Estimated by a model fitted to DFT

1. α-quartz SiO2, nearest-neighbour pair of the Fe interstitial and Y occupying one Si site: ML-predicted HSE06 complex binding energy, Y_Si(-1) + Fe_i(+1) → Y_Si–Fe_i(0) 1.64 eV
2. 4H-SiC, 1NN complex of a single F atom replacing C with Lu occupying one Si site: ML-predicted HSE06 Fermi-level-dependent binding energy at mid-gap 2.36 eV
3. ferroelectric orthorhombic HfO2, Sr_Hf-Ni_i complex: estimated HSE06 stabilization energy of the pair in Sr_Hf(-2) + Ni_i(+1) → Sr_Hf–Ni_i(-1) 0.73 eV
4. silicon, 1NN complex of the Cu_i defect with one Be atom in an interstitial position: ML-estimated HSE06 binding energy (positive if they attract) (Be_i(0) + Cu_i(0) → Be_i–Cu_i(0)) 0.65 eV
5. α-Al2O3 (R-3c), extra, interstitial Ni atom beside a Ni_i interstitial: surrogate HSE06 binding energy of the pair in charge state -1 0.9 eV
6. wurtzite GaN (P63mc), oxygen interstitial beside a Cu_i interstitial: ML-estimated HSE06 binding energy when E_F lies at the valence band's top 0.19 eV